Estimates, from a fitted model

# ML-estimated band gap E_g [eV]; ML-estimated atomic volume [Å³]; ML-estimated Young's modulus [GPa]; ML-estimated thermal conductivity κ [W m⁻¹ K⁻¹]; ML-estimated linear coefficient of thermal expansion [10⁻⁶ K⁻¹]
GaAs$_{0.4}$Sb$_{0.6}$ is 0.72 25.9 90 11.3 6.5
I-4 Al2HgTe4 is 1.80 31.3 45 1.17 9.0
Fm$\bar{3}$m PbSe$_{0.8}$S$_{0.2}$ is 0.23 28.2 68 1.42 20.0
Al$_4$F$_2$O$_9$Sn$_2$ is 5.42 10.46 240 8.9 6.8
O$_6$Sr$_2$TiV is 0.81 11.68 230 5.1 10.7
Co$_3$Eu$_3$H$_2$O$_{10}$ is 2.06 10.65 160 4.77 9.0
CsLa$_2$RbTe$_4$ is 2.49 41.8 36 1.08 19.0
FeGa$_{2.43}$Al$_{0.57}$ is 0.34 15.71 180 4.21 13.2
P$_8$Si$_3$SrZn$_5$ is 1.65 19.52 110 3.51 7.8
Ca2V2CoHO9 is 1.87 11.73 100 1.91 10.8
Bi$_2$HgSe$_4$ is 0.60 27.9 42 0.62 15.0
Ge$_{0.2}$Sn$_{0.8}$S is 1.28 23.9 46 0.88 14.3
Cu$_2$FeO$_5$S$_2$ScSr$_3$ is 1.63 14.74 130 2.66 11.9
Li1.8K1.2ClO is 5.16 16.90 57 2.31 24.7
FeRb2SnS4 is 1.68 28.5 30 1.28 20.7
FGeInSr is 0.82 22.1 61 2.42 18.9